formula & space group & case & theory & E$_{vac}$ − E$_{CBM}$ [eV] \\
\hline
SrP$_{2}$O$_{4}$ & No. 5 & (40$\bar{1}$) face, from the bulk band edges & ML-HSE06 & 1.53 \\
Sr$_{2}$PdF$_{8}$ & No. 12 & (010) face, from the bulk band edges & ML-r2SCAN & 6.09 \\
RaSc$_{2}$O$_{4}$ & No. 227 & (100) face, from the bulk band edges & ML-HSE06 & 0.53 \\
CrMo2BO6 & Pnma & (105) surface, from the bulk band edges & ML-r²SCAN+U & 3.41 \\